| Formula | Symmetry | Case | Theory | Remark | Result |
|---|---|---|---|---|---|
| orthorhombic LaRh(001) on orthorhombic Cu2ZnSiS4(010), lattice match 2 | - | - | ML-r²SCAN+rVV10 | this method failed a lab check | work of separation 1.4 J/m² |
| BaSr2Pt | Cmcm, orthorhombic | - | ML-r²SCAN+rVV10 | - | bulk modulus 19 GPa |
| Ba5NiAu4 | P4/mmm, tetragonal | - | ML-r²SCAN | - | estimated band gap 0.0 eV |
| Tl2VBr2Cl4 | I4/mmm | - | ML-r²SCAN+U+rVV10 | - | hole mass 1.8 m_e |
| cubic LaH2(110) on tetragonal Hf2Si(001) | - | - | ML-r²SCAN+rVV10 | this method failed a lab check | work of separation 2.1 J/m² |
| Zr5MnHgO12 | P-1, triclinic | - | ML-r²SCAN+U | - | mean electron mass 1.2 m_e |
| Na3Os5Pb2(102) surface | P2/m, monoclinic | - | an ML model of the study of adsorption in HSE06+D4 (starting from r²SCAN's structures) | - | adsorption energy of NH3 by HSE06+D4 -0.7 eV |
| GdCr2SbO6 | Pc | - | ML-r²SCAN | - | shear modulus 85 GPa |
| amorphous Al39Sb9Te36Se16 | - | - | ML-r²SCAN+rVV10 | a learned potential made the glass | density 4.6 g/cm³ |
| TiRe/Si(110) | - | - | ML-r²SCAN with HSE06 band edges | this method failed a lab check | electron barrier 0.3 eV |
| single-layer ZrS2 supported on HfSiS | - | - | ML-r²SCAN+rVV10 with HSE06 band edges | this method failed a lab check | electron barrier 0.3 eV |
| WZn3(0001) surface | P6_3/mmc, hexagonal | - | ML-r²SCAN | - | adsorption energy of S by r2SCAN -2.2 eV |
| TaIn7Fe29Si14Ni9 | Pm, monoclinic | - | ML-r²SCAN | - | estimated band gap 0.0 eV |
| Co/AlN(000-1) | - | - | ML-r²SCAN | - | interface energy 3.3 J/m² |
| melt-quenched amorphous SiSnInZrOx (Si:Sn:In:Zr = 37:36:22:5) | - | - | ML-r²SCAN+rVV10 | a learned potential made the glass | Young's modulus 94 GPa |
| Cs3YBiSb | Pbcm | - | ML-r²SCAN and r²SCAN+rVV10 | - | static permittivity 11 |
| Sr5V3O12Br | P63/m | - | ML-r²SCAN | - | electronic permittivity 3.3 |
| BaBeSi | P6_3/mmc, hexagonal | Be hopping between interstitial positions, path: the easiest | ML-r²SCAN on a learned potential's paths | - | migration barrier 0.7 eV |
| ErSb/Si(110) | - | - | ML-r²SCAN with HSE06 band edges | this method failed a lab check; 4f levels left out | electron barrier 0.6 eV |
| melt-quenched amorphous Ge–Te–Se (58 at.% Ge, 21 at.% Te and 21 at.% Se) | - | - | ML-r²SCAN | a learned potential made the glass | static dielectric constant 26 |
| β-gallia-type Ga2O3(010)/Ru(0001) interface | - | - | ML-r²SCAN+rVV10 with HSE06 band edges | - | electron barrier 1.1 eV |
| Mn4N3 | P-31m, trigonal | - | ML-GGA-PBEsol | - | phonon-limited resistivity at 300 K 93 μΩ cm |
| amorphous Ge5S61Te34 | - | - | ML-r²SCAN+rVV10 | a learned potential made the glass | formation energy 0.1 eV/atom |
| cubic NiAl(110) on monoclinic HfZrO4(102) [ferroelectric hafnia (210)], lattice match 2 | - | - | ML-r²SCAN+rVV10 | this method failed a lab check | work of separation 1.4 J/m² |
| TaTi4Mn3Rh8 | P4/mmm, tetragonal | neutral Mn vacancy defect, μ_Mn at the Mn-rich limit | ML-r²SCAN | - | defect formation energy 1.6 eV |
| cubic CaSe(100) on hexagonal MoS2(0001), lattice match 2 | - | - | ML-r²SCAN+rVV10 | this method failed a lab check | work of separation 0.3 J/m² |
| Pt3Sn(111) on Sr-ended SrVO3(001) (cubic perovskite structure) | - | - | ML-r²SCAN+rVV10 | this method failed a lab check | work of separation 1.3 J/m² |
| Pd2Pt | P-3m1 | - | ML-r²SCAN | - | estimated band gap 0.0 eV |
| melt-quenched amorphous Ta-Si-Ti-O-N (cation ratio Ta:Si:Ti = 65:27:8, N/(N+O) = 0.35) | - | - | ML-r²SCAN | a learned potential made the glass | formation energy -2.2 eV/atom |
| GdMgB5O10 | P2_1/c, monoclinic | - | ML-r²SCAN | - | hole mass 13 m_e |
| Sr2FeSbPd6 | I4/mmm, tetragonal | - | ML-HSE06 | - | estimated band gap 0.0 eV |
| junction between Ba0.5Pb0.5TiO3 and AgTa0.5Sb0.5O3 (substrate: PbTiO3(001)) | - | - | an ML model of a dielectric-dependent hybrid+SOC | this method failed a lab check | hole barrier from the first layer into the second 0.7 eV |